Machine-learning estimates, not calculations

Calculations on an extra Cl atom between lattice sites in the first coordination shell of one Be atom in an interstitial position in diamond cubic Si in Fd-3m with surrogate HSE06 yield a charge-conserving binding energy for Be_i(0) + Cl_i(+1) → Be_i–Cl_i(+1) of 1.2 eV.